Wherever a method is named below, the value is a machine-learned estimate of what it would give, not a calculation or measurement. Some random noise has been added.

Within the ML-r2SCAN approximation, the relaxed separation energy per unit area for Mo(110) bonded to B-ended TiB2(0001) (aluminium diboride structure) with 1/4 ML of H in between (remark: not checked against measurements) takes the value about 4.9 J/m2.
The ML-HSE06 functional places the defect binding energy (pair and separate parts all uncharged, positive means bound) for the nearest-neighbour pair of Ni substituting for W and an added vanadium atom on top of the layer in monolayer WS2 at 5.2 eV.
In the ML-r2SCAN description of the Ga_Si substitutional defect at the interface of Si(001) with an overlayer of LaGa2 (relaxed from COD 8101139) (remark: an idealized interface), the best-site segregation energy is about -1.4 eV.
The ML-HSE06 total binding energy for a vacancy whose nearest neighbours include two Zn and one Te in Ge (remark: all defects neutral) is about 4.3 eV.
We report the ML-r2SCAN relaxed adhesion energy (work per area to split the interface, minimized over which surface keeps the impurity) for Ga(010) on BeO(11-20) (wurtzite structure) with 4.9e14 C atoms per square centimetre trapped beneath the film (remark: not checked against measurements) as 0.08 J/m².
Evaluating the interstitial-to-cluster binding energy for an extra vanadium atom between lattice sites trapped by a vacancy whose nearest neighbours include three B in Si (remark: all defects neutral) with ML-HSE06 gives about 3.7 eV.
ML-r2SCAN+rVV10 relaxed separation energy per unit area for an overlayer of Pt(111) on Ga2O3(100) (β-gallia structure) with P at 2.8 atoms per nm² at the buried interface (remark: this method failed a lab check: a work of adhesion's change between two substrates): 0.54 J/m².
Estimated work of separation (relaxed, with the impurity staying on whichever surface gives the lower energy) for the K(110)/TaN-ended tungsten carbide-type TaN(10-11) stack with 3.2 Mg atoms per square nanometre between the layers (remark: this method has passed no lab check, and failed one on pairs that react) (ML-r2SCAN+rVV10): 1.1 J/m².
ML-r2SCAN+rVV10 work of separation (relaxed, with the impurity staying on whichever surface gives the lower energy) for Au(111) deposited over C impurities at 1.4e15 cm⁻² on Ti-ended aluminium diboride-type TiB2(0001) (remark: this method has passed no lab check, and failed one on pairs that react): 1.14 J/m2.
